Estimates from a network trained on simulations for real and hypothetical materials (not first-principles results).

When Tb3Ta3NbVS16 (space group P-1) is calculated with ML-r²SCAN+rVV10, the conduction-band density-of-states effective mass is 2.27 mₑ.
When Na2V(SO4)F3 (space group P-1) is calculated with ML-r²SCAN+U, the conduction-band density-of-states effective mass is 19.5 mₑ.
We ran ML-r²SCAN+rVV10 on Ba2Tl2C2S7O (space group P-1) and found that its conduction-band density-of-states effective mass is 1.69 mₑ.
We ran ML-DFT-r2SCAN on NaRbSnF6 (space group P312) and found that its conduction-band density-of-states effective mass is 0.67 mₑ.
We ran ML-DFT-r2SCAN on RbTlMgF4 (space group I4mm) and found that its conduction-band density-of-states effective mass is 1.90 mₑ.
When Mg5OS4 (space group I-4m2) is calculated with ML-DFT-r2SCAN, the conduction-band density-of-states effective mass is 0.33 mₑ.
When Rb2OsBrF5 (space group I4mm) is calculated with ML-r²SCAN+rVV10, the conduction-band density-of-states effective mass is 26.7 mₑ.
We ran ML-DFT-r2SCAN on CsK2CaF8 (space group P2/m) and found that its conduction-band density-of-states effective mass is 17.7 mₑ.
We ran ML-r²SCAN+rVV10 on CsKSiOS2 (space group Cc) and found that its conduction-band density-of-states effective mass is 0.44 mₑ.
We ran ML-DFT-r2SCAN on Na2BaSnS4 (space group R3c) and found that its conduction-band density-of-states effective mass is 0.49 mₑ.
When KBaGeNbO6 (space group F-43m) is calculated with ML-DFT-r2SCAN, the conduction-band density-of-states effective mass is 4.8 mₑ.
When YZr5Si5O20(AsO4) (space group C222) is calculated with ML-DFT-r2SCAN, the conduction-band density-of-states effective mass is 2.8 mₑ.